Surrogate-model predictions for real and hypothetical materials (not first-principles results).

| Formula | Functional | Remark | ε_s |
|---|---|---|---|
| a-Ge0.34Te0.18Se0.48 | ML-r²SCAN | a learned potential made the glass | 12.3 |
| amorphous B39Hf38Sr23 oxide | ML-r²SCAN | a learned potential made the glass | 11.3 |
| a-Si0.09As0.36Sb0.06Se0.49 | ML-r²SCAN | a learned potential made the glass | 11.0 |
| a-GeHfOxNy (Ge:Hf = 59:41, O:N = 78:22) | ML-r²SCAN | a learned potential made the glass | 13.4 |
| a-Sn0.45Al0.44Zn0.11O1.67 | ML-r²SCAN | a learned potential made the glass | 12.2 |
| amorphous Si57Co43 oxide | ML-r²SCAN | a learned potential made the glass | 6.14 |
| a-Ge0.09As0.32Se0.59 | ML-r²SCAN | a learned potential made the glass | 10.0 |
| amorphous Sr44Zn30Si26 oxide | ML-r²SCAN | a learned potential made the glass | 11.0 |
| a-Si0.48Ba0.35Ga0.09Ti0.08O1.605 | ML-r²SCAN | a learned potential made the glass | 9.7 |
| amorphous Au94Y6 oxide | ML-r²SCAN | a learned potential made the glass | 14.6 |
| amorphous Fe77Y23 oxide | ML-r²SCAN | a learned potential made the glass | 16.4 |
| a-Hf0.6Te0.18Zr0.12Si0.1O2 | ML-r²SCAN | a learned potential made the glass | 16.8 |